A fitted model's guesses for real and hypothetical materials:

[ML-r2SCAN+rVV10] Y3Bi2P (P-3m1): K0 = 69 GPa
[ML-hybrid DFT (HSE06)] Cu2ZnSiTeS3 (Cm), P_Si (remark: further charges may be stable): (+/0) thermodynamic transition level above the valence band edge = 0.98 eV
[ML-r2SCAN+rVV10] cubic Ag(111) deposited on rhombohedral KDyS2(10-14) (remark: this method failed a lab check): work of separation W_sep = 0.75 J/m2
[ML-r2SCAN+U] LiTi2O3 (P-1): modulus of rigidity (G) = 90 GPa